{"formula": "CaCu4Mn2O8", "sg": "I4/mmm", "xc": "ML-HSE06 hybrid DFT", "predicted bandgap [eV]": 1.8}
{"formula": "Li3BiSe3", "sg": "R-3", "xc": "ML-HSE06 hybrid DFT", "predicted bandgap [eV]": 2.7}
{"formula": "Ba6Sb3IBrCl", "sg": "Cm", "xc": "ML-HSE06 hybrid DFT", "predicted bandgap [eV]": 1.5}
{"formula": "Ag3Bi2Cl9", "sg": "P-3m1", "xc": "ML-HSE06 hybrid DFT", "predicted bandgap [eV]": 3.5}
{"formula": "Na2TaVS4", "sg": "P-6m2", "xc": "ML-HSE06 hybrid DFT", "predicted bandgap [eV]": 0.9}
{"formula": "La4RuSe2S", "sg": "P2/m", "xc": "ML-HSE06 hybrid DFT", "predicted bandgap [eV]": 0.0}
{"formula": "CoIn2Si3Te2", "sg": "C2", "xc": "ML-HSE06 hybrid DFT", "predicted bandgap [eV]": 0.1}
{"formula": "NaTaWN4", "sg": "P2_1", "xc": "ML-HSE06 hybrid DFT", "predicted bandgap [eV]": 2.5}
{"formula": "CoNi2Ga2Ge", "sg": "Amm2", "xc": "ML-HSE06 hybrid DFT", "predicted bandgap [eV]": 0.0}
{"formula": "TbTe20MoBrO45", "sg": "C2/m", "xc": "ML-HSE06 hybrid DFT", "remark": "4f levels left out", "predicted bandgap [eV]": 3.1}
{"formula": "CsMgRhCl6", "sg": "P312", "xc": "ML-HSE06 hybrid DFT", "predicted bandgap [eV]": 3.7}
{"formula": "NaTaSe2", "sg": "R-3m", "xc": "ML-HSE06 hybrid DFT", "predicted bandgap [eV]": 0.1}
{"formula": "RbTlCaF4", "sg": "I4mm", "xc": "ML-HSE06 hybrid DFT", "predicted bandgap [eV]": 5.6}
{"formula": "La2Cu2O2TeSe", "sg": "P4mm", "xc": "ML-HSE06 hybrid DFT", "predicted bandgap [eV]": 2.3}
{"formula": "Tl2Ca2O5", "sg": "Cmcm", "xc": "ML-GW (G0W0 from r2SCAN)", "predicted bandgap [eV]": 2.0}
{"formula": "CaPt4As6", "sg": "C2/c", "xc": "ML-HSE06 hybrid DFT", "predicted bandgap [eV]": 0.5}
{"formula": "Fr7Mg7ZnBi7Te23", "sg": "Pc", "xc": "ML-HSE06 hybrid DFT", "predicted bandgap [eV]": 1.3}
{"formula": "ZnGa2Se3", "sg": "P3m1", "xc": "ML-HSE06+D3", "predicted bandgap [eV]": 1.5}
{"formula": "Sn2PbCrO6", "sg": "Pc", "xc": "ML-GW (G0W0 from r2SCAN)", "predicted bandgap [eV]": 2.1}
{"formula": "KInGe", "sg": "P4/nmm", "xc": "ML-HSE06 hybrid DFT", "predicted bandgap [eV]": 0.0}
{"formula": "MoHg8Ge15", "sg": "Cm", "xc": "ML-HSE06 hybrid DFT", "predicted bandgap [eV]": 0.0}
{"formula": "Ba15Th2Ga4Sn6S9I36", "sg": "P-1", "xc": "ML-G0W0 with spin-orbit coupling", "predicted bandgap [eV]": 2.5}
{"formula": "TiW(PO4)2", "sg": "P2_1/m", "xc": "ML-HSE06 hybrid DFT", "predicted bandgap [eV]": 1.3}
{"formula": "LaYAs2Pd2", "sg": "P31m", "xc": "ML-HSE06 hybrid DFT", "predicted bandgap [eV]": 0.0}